Estimated by a model fitted to DFT

We ran ML-predicted r2SCAN+rVV10 on Cmcm SrSn (001) on P4/mmm MnIr (101) and found that its W_sep is 1.95 J/m2. We ran ML-predicted r2SCAN+rVV10 on C2/m TaAs2 (20-1) on P2_1/m TaSe3 (001) and found that its W_sep is 0.61 J/m2. When I-4 Zr3Te (110) on P6_3/mmc WS2 (0001) is calculated with ML-predicted r2SCAN+rVV10 (remark: this method failed a lab check: work of separation), the W_sep is 1.81 J/m2. When I-42d CdGeAs2 (100) on Pbcm TlF (100) is calculated with ML-predicted r2SCAN+rVV10, the W_sep is 0.3 J/m2. When Fm-3m HfO2 (111) on I4/mmm K2UO4 (001) is calculated with ML-predicted r2SCAN+rVV10, the W_sep is 0.43 J/m2. When Pm-3m HoTl (110) on Pm-3m LaAlO3 (110) is calculated with ML-predicted r2SCAN+rVV10 (remark: this method failed a lab check: work of separation), the W_sep is 2.07 J/m2. We ran ML-predicted r2SCAN+rVV10 on Cmcm NbB(111) on P-3m1 CaMg2Bi2(10-11) (remark: this method failed a lab check: work of separation) and found that its W_sep is 1.69 J/m2. We ran ML-predicted r2SCAN+rVV10 on P-62m Pd2Si (11-21) on P6_3/mmc Zr (0001) and found that its W_sep is 3.8 J/m2. When Fd-3m YIr2(100) on R-3m LiRhO2(0001) is calculated with ML-predicted r2SCAN+rVV10 (remark: this method failed a lab check: work of separation), the W_sep is 2.11 J/m2. We ran ML-predicted r2SCAN+rVV10 on P4/mmm MnIr (110) on Pnma CaTiO3 (001) (remark: this method failed a lab check: work of separation) and found that its W_sep is 1.67 J/m2. When P6_3/mmc RhTe (10-10) on Pnma SrY2O4 (100) is calculated with ML-predicted r2SCAN+rVV10 (remark: this method failed a lab check: work of separation), the W_sep is 0.46 J/m2. When Ce(111) on TiO2(101) (anatase structure) is calculated with ML-predicted r2SCAN+rVV10 (remark: this method failed a lab check: a work of adhesion's change between two substrates), the W_sep is 2.23 J/m2.